Surrogate-model predictions

crystal & symmetry & case & functional & remark & result \\
\hline
cubic Y2O3 & - & nearest-neighbour pair of Mg occupying one Y site and Ca substituting for Y & ML-HSE06 & shallow levels aren't counted & transition level below conduction band (-1/-2) 4.33 eV \\
α-Al2O3 & - & substitutional Nb on the Al site with La on the Al sublattice as its nearest neighbour & surrogate HSE06 & shallow levels aren't counted & (+3/+2) level measured from the valence band maximum 0.14 eV \\
zinc-blende GaP & - & nearest-neighbor pair of an extra, interstitial Li atom and a Sn atom occupying a Ga site & ML-predicted HSE06 & - & equilibrium binding energy at mid-gap -0.36 eV \\
β-Si3N4 & - & Al_Si-Zn_Si complex & ML-HSE06 & - & stabilization energy of the pair in Al_Si(-1) + Zn_Si(0) → Al_Si–Zn_Si(-1) 0.36 eV \\
diamond & - & interstitial cobalt beside strontium at a carbon site & ML-HSE06 & - & fixed-charge binding energy for Sr_C(-2) + Co_i(+1) → Sr_C–Co_i(-1) 3.76 eV \\
crystalline InGaZnO4, with Ga and Zn ordered in rows & - & nearest-neighbor pair of Si on the Zn site and As at an O site & ML-predicted HSE06 & shallow levels aren't counted & thermodynamic +5/+3 level above the valence band 0.64 eV \\
ZnTe & F-43m & migration of interstitial B, zinc-blende, charge +3 & ML-HSE06 & - & rate-limiting migration barrier 1.09 eV \\
bromellite (BeO) & - & calcium replacing a beryllium atom paired with an extra, interstitial lithium atom & surrogate HSE06 & shallow levels aren't counted & transition level below conduction band (+1/-1) 1.84 eV \\
2H-WSe₂ & - & defect pair of an interstitial vanadium atom and an aluminum substitutional on tungsten & estimated HSE & - & complex binding energy (Al_{W}⁻² + vanadiumᵢ⁺² -> (Al_{W}–vanadiumᵢ)⁰, > 0 is attractive) 2.07 eV \\
Sc2O3 & Ia-3 & As in interstitial configuration in charge state +5, bixbyite & estimated r2SCAN & - & diffusion barrier 2.45 eV \\
wurtzite GaN & - & complex of Ta substituting for Ga and a Ni atom at an interstitial site & ML-estimated HSE06 & shallow levels aren't counted & E(+1/0) − E_VBM 2.83 eV \\
wurtzite AlN & - & nearest-neighbor pair of a Zr_Al substitution and O on the N site & ML-HSE06 & - & reaction energy gain for O_N(+1) + Zr_Al(+1) → O_N–Zr_Al(+2) -0.6 eV \\
bixbyite In2O3 & - & substitutional Lu on the In site immediately neighbouring O at a site normally held by In & ML-predicted HSE06 & - & defect-pair binding energy for Lu_In(0) + O_In(-1) → Lu_In–O_In(-1) 0.58 eV \\
rutile GeO2 & - & Se on O's site next to interstitial C & ML-estimated HSE06 & - & binding energy of the 0 complex 0.35 eV \\
rhombohedral LaAlO3 & - & Mg on Al's site next to Zr on Al's site & surrogate HSE06 & - & binding energy, neutral complex from neutral partners 5.28 eV \\
HfZrO4 & Pc & complex of a Mg atom occupying a Hf site and Si in place of one O atom, an ordered alloy & estimated HSE06 & - & reaction energy gain for Mg_Hf(-2) + Si_O(+4) → Mg_Hf–Si_O(+2) 3.03 eV \\
bulk hexagonal BN & - & chlorine at a nitrogen site paired with nitrogen in place of one boron atom & ML-predicted HSE06 & shallow levels aren't counted & transition level above valence band (+1/0) 3.58 eV \\
silicon & - & substitutional selenium on the silicon sublattice beside scandium replacing a silicon atom & estimated HSE06 & - & pair binding energy (Sc_Si(-1) + Se_Si(+2) → Sc_Si–Se_Si(+1)) 1.78 eV \\
2H-WS2 & P63/mmc & Ge at a site normally held by W in the first coordination shell of Se at a site normally held by S & ML-estimated HSE06 & - & binding energy in the neutral charge state -0.08 eV \\
ZnSe & F-43m & Mn on interstitial sites with charge +2, zinc-blende & surrogate r2SCAN & - & migration barrier 0.68 eV \\
litharge-type SnO & - & O interstitial as a nearest neighbour of B on the Sn sublattice & surrogate HSE06 & shallow levels aren't counted & transition level above valence band (+1/-1) 0.33 eV \\
rutile SnO2 & P42/mnm & nearest-neighbor pair of substitutional Si on the Sn sublattice and As on the O site & ML-estimated HSE06 & - & E_B (neutral) 0.92 eV \\
3C-SiC & #216 & complex of vanadium in an interstitial position and vanadium in an interstitial position & ML-estimated HSE06 & - & binding energy of the complex (vanadium_{i}^+ + vanadium_{i}^+ → (vanadium_{i}–vanadium_{i})^2+, isolated defects minus complex) 1.1 eV \\
monoclinic HfO2 & P21/c & complex of barium on the hafnium site and interstitial sodium & ML-HSE06 & shallow levels aren't counted & ε(+1/-1) − E_V 1.39 eV \\